Predictions of a model fitted to DFT for possibly hypothetical materials.

Q: What does ML-r²SCAN+D3 give for amorphous Ge20Sb9Si42Se29 (remark: a learned potential made the glass)?
A: The predicted electronic band gap ignoring tail states is 1.42 eV.

Q: What does ML-DFT (r2SCAN) give for the (001) face of Hf4Ga2S (C2/m, monoclinic)?
A: The E_vac − E_F is 3.64 eV.

Task: estimate the ML-r²SCAN+rVV10 result for Ba2Ni5Te5 (P63/mmc).
Answer: rigidity modulus 25.3 GPa

Task: estimate the ML-DFT (r2SCAN) result for Li3HgZn2F9 (P-3m1, trigonal).
Answer: formation energy from the elements -2.57 eV atom⁻¹